# Output of a DFT surrogate for possibly hypothetical materials (not simulated directly)

Formula  Method  Remark  Density [g/cm³]
amorphous La68N32 oxide  ML-r²SCAN+rVV10  a learned potential made the glass  5.8
amorphous indium tungsten gallium hafnium oxide (In₀.₂₉W₀.₂₈Ga₀.₂₄Hf₀.₁₉O₂.₀₁₅)  ML-r²SCAN+rVV10  a learned potential made the glass  6.7
a-Se-Si-As (9 at.% Si and 6 at.% As, balance Se)  ML-r²SCAN+rVV10  a learned potential made the glass  4.0
amorphous zirconium hafnium lanthanum oxide (Zr₀.₆₄Hf₀.₂₆La₀.₁O₁.₉₅)  ML-r²SCAN+rVV10  a learned potential made the glass  6.6
a-ITZO (Zn:In:Sn = 64:20:16)  ML-r²SCAN+rVV10  a learned potential made the glass  6.2
amorphous Hf52Al30Zr18 oxide  ML-r²SCAN+rVV10  a learned potential made the glass  7.2
amorphous Zn36S35Ga29 oxide  ML-r²SCAN+rVV10  a learned potential made the glass  4.1
amorphous As27S39Te34  ML-r²SCAN+rVV10  a learned potential made the glass  4.2
a-(Al₀.₅₂Sc₀.₄₈)₂O₃  ML-r²SCAN+rVV10  a learned potential made the glass  3.5
amorphous boron silicon tantalum oxide (B₀.₆Si₀.₂₈Ta₀.₁₂O₁.₇₆)  ML-r²SCAN+rVV10  a learned potential made the glass  2.8
amorphous As35Ge22Sb20Se23  ML-r²SCAN+rVV10  a learned potential made the glass  5.1
amorphous aluminum phosphorus magnesium oxide (Al₀.₄₉P₀.₄₅Mg₀.₀₆O₁.₉₂)  ML-r²SCAN+rVV10  a learned potential made the glass  2.6
Fe-Al-B metallic glass (25 at.% Al and 8 at.% B, balance Fe)  ML-r2SCAN meta-GGA  a learned potential made the glass  6.2
amorphous Si87Ba13 oxide  ML-r²SCAN+rVV10  a learned potential made the glass  2.8
a-Te-Sb-S (11 at.% Sb and 8 at.% S, balance Te)  ML-r²SCAN+rVV10  a learned potential made the glass  5.6
Ni-Ge metallic glass (27 at.% Ge, balance Ni)  ML-r2SCAN meta-GGA  a learned potential made the glass  8.7